Compound  Space group  System  Functional  Result
Ag₂PdCr₂S₆ (silver palladium chromium sulfide)  No. 12  temperature: 300  ML-r2SCAN  mean lattice thermal conductivity with one isotope of each element at 300 K by the Boltzmann equation in r2SCAN 7 W/(m K)
GaAsSe  P21212  -  ML-r2SCAN  mean lattice thermal conductivity with one isotope of each element at 300 K by the Boltzmann equation in r2SCAN 7 W/(m K)
Ca₃Fe₇O₂₀Si₂Ti₃  No. 26  evaluated at temperature T = 300 K  ML-r2SCAN+U  isotopically pure lattice thermal conductivity 2.6 W/(m K)
LiSrVO4  I-4  at 300 K  ML-r2SCAN  isotopically pure lattice thermal conductivity 2.7 W/(m K)
ZnPb₄Se₅ (zinc lead selenide)  No. 212  -  ML-r2SCAN+rVV10  mean lattice thermal conductivity with one isotope of each element at 300 K by the Boltzmann equation in r2SCAN 0.7 W/(m K)
boron trioxide (B₂O₃)  No. 29  temperature: 300  ML-r2SCAN  mean lattice thermal conductivity with one isotope of each element at 300 K by the Boltzmann equation in r2SCAN 87 W/(m K)
Li₂HgSnTe₄ (lithium mercury tin telluride)  No. 82  -  ML-r2SCAN+rVV10  mean lattice thermal conductivity with one isotope of each element at 300 K by the Boltzmann equation in r2SCAN 1.2 W/(m K)
Ba₂STe₃  No. 1  evaluated at temperature T = 300 K  ML-r2SCAN+rVV10  isotopically pure lattice thermal conductivity 0.8 W/(m K)
Al₂BrK₄O₁₂ScSi₃  No. 9  -  ML-r2SCAN  mean lattice thermal conductivity with one isotope of each element at 300 K by the Boltzmann equation in r2SCAN 1.5 W/(m K)
AlCrO3  Pnma  at 300 K  ML-r2SCAN+U  isotopically pure lattice thermal conductivity 18 W/(m K)
SnCd₃Te₄ (tin cadmium telluride)  No. 215  evaluated at temperature T = 300 K  ML-r2SCAN+rVV10  isotopically pure lattice thermal conductivity 1.5 W/(m K)
O₁₃RhSb₃Sr₄  No. 174  -  ML-r2SCAN  mean lattice thermal conductivity with one isotope of each element at 300 K by the Boltzmann equation in r2SCAN 2.0 W/(m K)
K₂YPuSe₄ (potassium yttrium plutonium selenide)  No. 10  -  ML-r2SCAN+rVV10  mean lattice thermal conductivity with one isotope of each element at 300 K by the Boltzmann equation in r2SCAN 3.1 W/(m K)
Na₂CuP (sodium copper phosphide)  No. 63  evaluated at temperature T = 300 K  ML-r2SCAN  isotopically pure lattice thermal conductivity 2.6 W/(m K)
Al₄BaGa₄O₁₆Ra₃  No. 2  evaluated at temperature T = 300 K  ML-r2SCAN+U  isotopically pure lattice thermal conductivity 1.5 W/(m K)
SmTb₃S₆ (samarium terbium sulfide)  No. 11  evaluated at temperature T = 300 K  ML-r2SCAN  isotopically pure lattice thermal conductivity 3 W/(m K)
BaLa2O4  Cmcm  at 300 K  ML-r2SCAN  isotopically pure lattice thermal conductivity 3 W/(m K)
Ga₂Hf₂S₅Te₃Zn  No. 15  evaluated at temperature T = 300 K  ML-r2SCAN+rVV10  isotopically pure lattice thermal conductivity 3.2 W/(m K)
Na₃InV₂O₈ (sodium indium vanadium oxide)  No. 58  evaluated at temperature T = 300 K  ML-r2SCAN  isotopically pure lattice thermal conductivity 1.7 W/(m K)
AgClSSr  No. 166  evaluated at temperature T = 300 K  ML-r2SCAN+rVV10  isotopically pure lattice thermal conductivity 0.9 W/(m K)
ErS₁₁ScSeY₆  No. 9  evaluated at temperature T = 300 K  ML-r2SCAN  isotopically pure lattice thermal conductivity 1.7 W/(m K)
AlH3  Cmcm  -  ML-r2SCAN  mean lattice thermal conductivity with one isotope of each element at 300 K by the Boltzmann equation in r2SCAN 37 W/(m K)
In₂Ga₄S₉ (indium gallium sulfide)  No. 118  -  ML-r2SCAN+rVV10  mean lattice thermal conductivity with one isotope of each element at 300 K by the Boltzmann equation in r2SCAN 4 W/(m K)
Ca₆PbO₈ (calcium lead oxide)  No. 225  -  ML-r2SCAN  mean lattice thermal conductivity with one isotope of each element at 300 K by the Boltzmann equation in r2SCAN 7 W/(m K)